| crystal | space group | system | functional | remark | result |
|---|---|---|---|---|---|
| YSeF | P21/m | S_{F} defect | ML-r2SCAN with HSE06 band edges | further charges may be stable | (0/-1) level relative to the valence band maximum 0.89 eV |
| ZnZrN2 | R-3m | - | ML-DFT (r2SCAN) | - | high-frequency dielectric constant ε∞ 8.6 |
| interface between Ga(010) and La2SiO5(100) | - | - | ML-r2SCAN+rVV10 with HSE06 band edges | - | electron barrier height 2.48 eV |
| amorphous germanium-silicon-tellurium-selenium (27 at.% Ge, 14 at.% Si, 13 at.% Te and 46 at.% Se) | - | - | ML-r2SCAN+D3 | a learned potential made the glass | energy of formation -0.18 eV atom⁻¹ |
| Ba2GaGeP | P21/m | Ba–Ge antisite pair, charge: 0 | ML-r2SCAN+rVV10 | - | defect formation energy E_form of a closely spaced antisite pair 3.90 eV |
| TaRu(101) (P4/mmm)/Sc4C3(100) (I-43d) junction | - | - | ML-r2SCAN+rVV10 | this method failed a lab check | interface separation energy 3.28 J/m2 |
| Rh | Fm-3m | dilute As solute | ML-DFT (r2SCAN) | - | impurity solution energy relative to its pure element -0.21 eV |
| CeBi6O12 | P-1 | - | ML-G0W0 with spin-orbit coupling | - | predicted Eg 2.45 eV |
| AlGaN2(10-10) contacted by VSi2 | - | - | ML-r2SCAN with HSE06 band edges | this method failed a lab check | electron barrier height 1.43 eV |
| LiBa4CuO4(ZrO3)2 | Cc | - | ML-hybrid DFT (HSE06) | - | high-frequency dielectric constant ε∞ 4.42 |
| Na2MgGeO4 | Pc | - | ML-DFT (r2SCAN) | - | formation energy -2.23 eV atom⁻¹ |
| amorphous Si25.4Al13.1O43.7N17.8 | - | - | ML-DFT (r2SCAN) | a learned potential made the glass | energy of formation -2.35 eV atom⁻¹ |
| TiPd3O8 | Immm | - | an ML model of a calculation of effective masses (r2SCAN on HSE06's structure, without spin-orbit coupling) | - | mean hole effective mass mh* 2.41 m_e |
| LiCeAgF6 | P-1 | - | ML-hybrid DFT (HSE06) | - | predicted Eg 2.28 eV |
| K7Fe5S10(2 2 -1) | C2/c | - | ML-r2SCAN+rVV10 | - | E_vac − E_VBM 3.62 eV |
| Y2C(0001) (R-3m)/AlSb(110) (F-43m) junction | - | - | ML-r2SCAN+rVV10 | this method failed a lab check | interface separation energy 1.93 J/m2 |
| ZnGeP2 | I-42d | Al_{Zn} defect | ML-r2SCAN with HSE06 band edges | further charges may be stable | (+1/0) level relative to the valence band maximum 1.85 eV |
| Mg2HgZnO4 | I-42m | at 300 K | ML-r2SCAN+rVV10 | - | isotopically pure κph 7.5 W/(m K) |
| ScTaO4 | Pnc2 | Zr_{Sc} defect, in the growth that favours it most | ML-r2SCAN with HSE06 band edges | further charges may be stable | defect formation energy E^f for a mid-gap Fermi level -1.53 eV |
| interface between Ni(001) and NaF(001) | - | - | ML-r2SCAN+rVV10 with HSE06 band edges | - | electron barrier height 3.70 eV |
| amorphous silver-boron-selenium (18 at.% Ag, 3 at.% B and 79 at.% Se) | - | - | ML-r2SCAN with HSE06's shift | a learned potential made the glass; this method failed a lab check | predicted Tauc band gap 0.82 eV |
| Rh2P(110) (Fm-3m)/BAs(110) (F-43m) | - | - | ML-r2SCAN+rVV10 with HSE06 band edges | this method failed a lab check | electron barrier height 1.35 eV |
| LuNi4As2 | P42/mnm | - | ML-DFT (r2SCAN) | - | resistivity ρ at 300 K 36.5 micro-ohm cm |
| NiSi on 4H-SiC(0001) | - | - | ML-r2SCAN with HSE06 band edges | this method failed a lab check | electron barrier height 1.47 eV |